None of the values below was calculated or measured; each is a machine-learned estimate of what the named method would yield. Some random noise has been added.

With exchange and correlation described by ML-estimated r2SCAN+rVV10, the impurity-modified work of separation for the Ag(111)-on-Al-ended Ti2AlC(0001) (211 MAX structure) interface carrying a sheet density of 6.2e14 Cl atoms per cm² (remark: this method has passed no lab check, and failed one on pairs that react) is 0.7 J/m2.
According to ML-estimated r2SCAN+rVV10, the relaxed work of separation for an overlayer of K(110) on TiN(110) (rock salt structure) with 3.5 atoms of B per square nanometre at the buried interface (remark: this method has passed no lab check, and failed one on pairs that react) equals 0.69 J/m².
In ML-estimated r2SCAN+rVV10, the work of separation associated with the TiAl(101)/delafossite-type PtCoO2(01-12) interface after the addition of H at a dose of 1.4e15 cm^-2 (remark: this method has passed no lab check, and failed one on pairs that react) is about 1.97 J/m².
For the film-substrate work of separation (including relaxation, with the impurity remaining on the surface where it is more stable) of LaScO3(100) (orthorhombic perovskite structure) coated with Cr(110), with Cr at 0.12 monolayer coverage at the boundary (remark: not checked against measurements), ML-estimated r2SCAN yields 1.5 J/m2.
Within the ML-estimated r2SCAN+rVV10 approximation, the relaxed work of separation (cost per unit area of detaching the film, with the impurity on the more favourable face) for anti-CdI2-type Ta2C(0001) coated with Ir(111), with N at 8.6 atoms per nm² at the boundary (remark: this method has passed no lab check, and failed one on pairs that react) takes the value 2.72 J/m².
With exchange and correlation described by ML-estimated r2SCAN+rVV10, the relaxed separation work (lower of the values for leaving the impurity on the film or on the substrate) for an overlayer of Ir(111) on rock salt-type SrO(110) with 0.94 ML of N at the buried interface (remark: this method failed a lab check: a work of adhesion's change between two substrates) is 0.4 J/m².
This section concerns Cu(111) on rock salt-type CaO(001) with N at a dose of 8.8e14 cm^-2 where the two meet (remark: this method failed a lab check: a work of adhesion's change between two substrates), whose relaxed interfacial work of separation in ML-estimated r2SCAN+rVV10 is 0.4 J/m².
The predicted work of separation (relaxed, with the impurity staying on whichever surface gives the lower energy) for NiAl(110) in contact with anti-rutile-type Ti2N(110) across an interface containing 12.7 N atoms per square nanometre (remark: this method has passed no lab check, and failed one on pairs that react), using ML-estimated r2SCAN+rVV10, is about 1.9 J/m².
The short answer is that the ML-estimated r2SCAN+rVV10 interfacial work of separation (both surfaces relaxed, impurity retained by the one that binds it more strongly) for V-ended VB2(0001) (aluminium diboride structure) covered first with B at 0.43 monolayer coverage and then with Tl(0001) (remark: this method has passed no lab check, and failed one on pairs that react) is 1.99 J/m2.
Entry for the interface between NiAl(110) and LiAlO2(100) (γ-LiAlO2 structure) containing 2.3 atoms of N per square nanometre (remark: this method failed a lab check: a work of adhesion's change between two substrates): ML-estimated r2SCAN+rVV10 relaxed separation work = 0.52 J/m2.
